Properties predicted by machine learning for possibly hypothetical materials.

crystal & symmetry & method & E$_{f}$ [eV/atom] \\
\hline
triclinic CsLi$_{6}$O$_{6}$Ta & No. 2 & ML-r²SCAN & -2.36 \\
C12H8ClNO5S & P-1 & ML-r²SCAN+rVV10 & -0.23 \\
monoclinic BiF$_{3}$Ga$_{2}$O$_{3}$ & No. 14 & ML-r²SCAN+rVV10 & -2.36 \\
TiMoC2 & C2/m & ML-r²SCAN & -0.51 \\
Ni3SnSe2S2 & R3m & ML-r²SCAN & -0.34 \\
rhombohedral K$_{2}$Se$_{5}$Te$_{12}$W$_{3}$ & No. 160 & ML-r²SCAN+rVV10 & -0.31 \\
Rb2CuSbSe4 & Fddd & ML-r²SCAN+rVV10 & -0.73 \\
orthorhombic In$_{8}$RhSc$_{2}$ & No. 22 & ML-r²SCAN & -0.38 \\
Ag$_{2}$ScAlTe$_{2}$Se$_{2}$ & C2, #5 & ML-r²SCAN+rVV10 & -0.73 \\
Cu2MgSiSe3S & Pmn21 & ML-r²SCAN & -0.69 \\
triclinic ordered La$_{2}$Mg$_{0.25}$Zn$_{0.75}$Ni$_{2}$ & No. 2 & ML-r²SCAN & -0.28 \\
monoclinic Be$_{2}$La$_{2}$O$_{7}$Zr & No. 15 & ML-r²SCAN & -3.44 \\